Surrogate-model predictions

ML-HSE06 hybrid DFT run on 4H-silicon carbide, Cl_{C}-Cl_{C} finished: association energy ((Cl_{C}–Cl_{C})^•••••• from Cl_{C}^••• + Cl_{C}^•••, positive means attraction) = -3.21 eV